We used a machine-learned model to estimate what the named method would give for every value below; these are not calculations or measurements. Some random noise has been added.

For the Ti_i defect next to one Te atom in place of a host Ge atom in germanium (remark: all defects neutral), the defect-defect binding energy expected from surrogate HSE06 is 1.03 eV.
For substitutional Ni immediately neighbouring Pt at an interstitial site in Ge, the surrogate HSE06 neutral complex binding energy is about 1.3 eV.
The predicted pair binding energy for a single Li interstitial and Br on a host lattice site on neighbouring sites in silicon (remark: all defects neutral), using surrogate HSE06, is about 0.47 eV.
The entry for Ge (Fd-3m) containing interstitial Hf attached to the dopant-decorated vacancy P4V records the surrogate HSE06 neutral-interstitial binding energy as 3.1 eV.
For an interstitial Fe atom bound to a vacant site bordered by two Te in substitutional positions in silicon (remark: all defects neutral), the stepwise interstitial binding energy expected from surrogate HSE06 is 2.1 eV.
When the dopant-decorated vacancy MgTeV in Si (Fd-3m) (remark: all defects neutral) is treated with surrogate HSE06, the total vacancy-dopant binding energy is 5.4 eV.
For substitutional Nb with Y on the Si sublattice as its nearest neighbour in silicon, surrogate HSE06 gives the pair binding energy (energy of the isolated neutral defects minus that of the neutral pair) as 3.6 eV.
Evaluating the pairing energy (isolated neutral defects minus neutral pair, positive if bound) for an extra N atom between lattice sites next to Sr at a site normally held by Ge in SiGe (F-43m) with surrogate HSE06 gives 2.6 eV.
As for Pd at a site normally held by Si paired with the Pd interstitial at nearest-neighbour distance in Si (Fd-3m), the complex binding energy (sum of the two neutral formation energies minus that of the neutral pair) with surrogate HSE06 comes out at about 1.8 eV.
Note that the surrogate HSE06 binding energy (cost of moving the two defects far apart, all species neutral) for a single Sr atom replacing Ge next to substitutional O on the Ge site in Ge (Fd-3m) is 3.1 eV.
Within the surrogate HSE06 approximation, the interstitial-to-cluster binding energy for a vacancy whose nearest neighbours include one Be in Si (Fd-3m) after capturing Cu at an interstitial site (remark: all defects neutral) takes the value 3.2 eV.
According to surrogate HSE06, the full dissociation energy (cost of separating the cluster into a vacancy and individual dopants, all neutral) for a vacant site bordered by three Bi and one Mg in substitutional positions in silicon equals about 7.28 eV.
For the pair stabilization energy (energy saved by combining two neutral defects into a neutral complex) for the 1NN complex of the Co interstitial with a single Ca atom replacing Ge in SiGe, ordered as zinc blende (the real alloy is random), the surrogate HSE06 value is 2.34 eV.
Applied to an interstitial Li atom and substitutional Ag on the Ge site in adjacent positions in the SiGe (F-43m) lattice, surrogate HSE06 gives the pair binding strength (energy by which the neutral pair lies below its separate neutral constituents) as 1.49 eV.
Based on surrogate HSE06, the trapping energy (energy released when the neutral cluster binds one more neutral interstitial) for a cluster of two C substituted next to a vacancy in Si (Fd-3m) after capturing interstitial Cu is estimated at about 3.05 eV.
The surrogate HSE06 prediction for the interstitial trapping energy of the defect in Ge (Fd-3m) made by adding the N interstitial to the PV cluster (remark: all defects neutral) is about 3.3 eV.
With the surrogate HSE06 functional, the defect binding energy (pair and separate parts all uncharged, positive means bound) for substitutional Ni on the Si site and the Ge vacancy in adjacent positions in the SiGe, ordered as zinc blende (the real alloy is random) lattice works out to about 1.7 eV.
